Machine-learning estimates, not calculations

According to ML-r²SCAN+rVV10, aluminum(111) (Fm3̄m)/beryllium carbide (111) (Fm3̄m) (remark: this method failed a lab check: work of separation) has a work of interfacial separation of 0.86 J/m².
At the ML-r²SCAN+rVV10 level, copper dialuminide (110) (I4/mcm)/NbPd₃(112) (I4/mmm) shows a work of interfacial separation of 3.72 J/m².